# Learned estimates of DFT results for real and hypothetical materials

At the ML-r2SCAN+rVV10 level, NaCl (110) grown on ZrMo2O8 (20-1) shows an interface dipole of -0.91 eV. According to ML-r2SCAN+rVV10, TiO2 (101) (I41/amd) grown on CdZnTe2 (100) [zincblende (110)] has an interface dipole of 0.05 eV.